Learned estimates of DFT results for real and hypothetical materials.

According to ML-r2SCAN+rVV10 and r2SCAN, HgAl2Te4 (space group I-4) has a largest effective transverse piezoelectric coefficient of a clamped film of 0.190 C m⁻².
According to ML-r²SCAN, Y₂Ge₄AsH₃O₁₂ (space group #1) has a largest effective transverse piezoelectric coefficient of a clamped film of 0.57 C m⁻².
At the ML-r²SCAN level, Li₆Al₇In₃Se₆S₁₂ (space group #121) shows a largest effective transverse piezoelectric coefficient of a clamped film of 0.216 C m⁻².
According to ML-r2SCAN+rVV10 and r2SCAN, MgGa₂Te₃S (space group #1) has a largest effective transverse piezoelectric coefficient of a clamped film of 0.167 C m⁻².
According to ML-r²SCAN, Sc(NO₃)₃ (space group #9) has a largest effective transverse piezoelectric coefficient of a clamped film of 0.154 C m⁻².
At the ML-r²SCAN level, LiVOsSi (space group F-43m) shows a largest effective transverse piezoelectric coefficient of a clamped film of 0.97 C m⁻².
At the ML-r²SCAN level, MgCdS₂ (space group #26) shows a largest effective transverse piezoelectric coefficient of a clamped film of 0.47 C m⁻².
At the ML-r2SCAN+rVV10 and r2SCAN level, Mg₂P₂SeS₃ (space group #122) shows a largest effective transverse piezoelectric coefficient of a clamped film of 0.218 C m⁻².
According to ML-r²SCAN, RbNaSO4 (space group P31c) has a largest effective transverse piezoelectric coefficient of a clamped film of 0.121 C m⁻².
At the ML-r2SCAN+rVV10 and r2SCAN level, ZnGa₂Te₃Se (space group #1) shows a largest effective transverse piezoelectric coefficient of a clamped film of 0.087 C m⁻².
According to ML-r2SCAN+U and HSE06, Sn₂VO(P₂O₇) (space group #100) has a largest effective transverse piezoelectric coefficient of a clamped film of 0.42 C m⁻².
According to ML-r2SCAN+U, GaCoTeO₆ (space group #149) has a largest effective transverse piezoelectric coefficient of a clamped film of 0.242 C m⁻².
According to ML-r2SCAN+U, Ca₂W₃O₈ (space group #186) has a largest effective transverse piezoelectric coefficient of a clamped film of 0.58 C m⁻².
At the ML-r²SCAN level, CdZnSi2N4 (space group I-4) shows a largest effective transverse piezoelectric coefficient of a clamped film of 0.56 C m⁻².
At the ML-r²SCAN level, Ca₄Cd₈B₁₈Te₃O₃₆ (space group #217) shows a largest effective transverse piezoelectric coefficient of a clamped film of 0.285 C m⁻².
At the ML-r2SCAN+U level, Mg₂Ge₃O₈ (space group #186) shows a largest effective transverse piezoelectric coefficient of a clamped film of 0.350 C m⁻².
According to ML-r²SCAN, ZnMg₃Se₄ (space group #215) has a largest effective transverse piezoelectric coefficient of a clamped film of 0.198 C m⁻².
According to ML-r²SCAN, BeCaGe2As4 (space group I-4) has a largest effective transverse piezoelectric coefficient of a clamped film of 0.64 C m⁻².
According to ML-r2SCAN+U and HSE06, FeV2Cl6 (space group P1) has a largest effective transverse piezoelectric coefficient of a clamped film of 0.084 C m⁻².
At the ML-r²SCAN level, MgBeGe₂As₄ (space group #82) shows a largest effective transverse piezoelectric coefficient of a clamped film of 0.091 C m⁻².
According to ML-r2SCAN+U and HSE06, NiCo₂SnO₆ (space group #1) has a largest effective transverse piezoelectric coefficient of a clamped film of 0.70 C m⁻².
According to ML-r²SCAN, In(VO₃)₃ (space group #9) has a largest effective transverse piezoelectric coefficient of a clamped film of 0.234 C m⁻².
According to ML-r2SCAN+rVV10 and r2SCAN, C₁₀H₂₄IP₂NaO₅ (space group #5) has a largest effective transverse piezoelectric coefficient of a clamped film of 0.110 C m⁻².
According to ML-r²SCAN, LiH₂PO₄ (space group #33) has a largest effective transverse piezoelectric coefficient of a clamped film of 0.205 C m⁻².